Rough figures, taken from calculations and perturbed at random.

Here the Q (diffusion) for Al migration by the vacancy mechanism in Ag (Fm-3m, fcc, on Ag's site, paired with a vacancy of Ag) is given by approximate r2SCAN as about 1.5 eV.
What does approximate r2SCAN give for the Q (diffusion) of diffusion of the Ag<sub>Rh</sub>-V<sub>Rh</sub> complex in fcc Rh (No. 225)? 3.21 eV.
Entry for Ru migration by the vacancy mechanism in Mo (Im-3m, bcc, on Mo's site, paired with a vacancy of Mo): approximate r2SCAN Q (diffusion) = 4.35 eV.
Turning to Al migration by the vacancy mechanism in Ni (Fm-3m, fcc, on Ni's site, paired with a vacancy of Ni), the approximate r2SCAN Q (diffusion) amounts to about 3.13 eV.
The approximate r2SCAN value of the Q (diffusion) for diffusion of the Re<sub>Mo</sub>-V<sub>Mo</sub> complex in bcc Mo (No. 229) is 4.8 eV.
Approximate r2SCAN puts the Q (diffusion) for Si migration by the vacancy mechanism in Mo (Im-3m, bcc, on Mo's site, paired with a vacancy of Mo) at 4.4 eV.
For diffusion of the Re<sub>Cu</sub>-V<sub>Cu</sub> complex in fcc Cu (No. 225) (remark: The lowest form has the vacancy as far from the guest as the definition allows, so they may repel, and be kept together only by the definition), the Q (diffusion) expected from approximate r2SCAN is 2.49 eV.
The Q (diffusion) that approximate r2SCAN assigns to Re migration by the vacancy mechanism in Pt (Fm-3m, fcc, on Pt's site, paired with a vacancy of Pt) is about 3.11 eV.
System: diffusion of the Ag<sub>Al</sub>-V<sub>Al</sub> complex in fcc Al (No. 225); functional: approximate r2SCAN; Q (diffusion): 1.2 eV.
Using approximate r2SCAN, we find that the Q (diffusion) for diffusion of the Mn<sub>Ti</sub>-V<sub>Ti</sub> complex in hcp Ti (No. 194) is 3.20 eV.
The approximate r2SCAN Q (diffusion) for diffusion of the Mn<sub>Cu</sub>-V<sub>Cu</sub> complex in fcc Cu (No. 225) is 1.7 eV.
In the approximate r2SCAN description of Mn migration by the vacancy mechanism in Ta (Im-3m, bcc, on Ta's site, paired with a vacancy of Ta), the Q (diffusion) is 3.8 eV.
If you need the Q (diffusion) for Zn migration by the vacancy mechanism in Mo (Im-3m, bcc, on Mo's site, paired with a vacancy of Mo), approximate r2SCAN gives 4.20 eV.
If approximate r2SCAN is used for diffusion of the Si<sub>Cu</sub>-V<sub>Cu</sub> complex in fcc Cu (No. 225), the resulting Q (diffusion) is 1.59 eV.
As for diffusion of the Ni<sub>Ag</sub>-V<sub>Ag</sub> complex in fcc Ag (No. 225), the Q (diffusion) with approximate r2SCAN comes out at 1.75 eV.
The approximate r2SCAN value of the Q (diffusion) for Zr migration by the vacancy mechanism in Ag (Fm-3m, fcc, on Ag's site, paired with a vacancy of Ag) is about 1.61 eV.
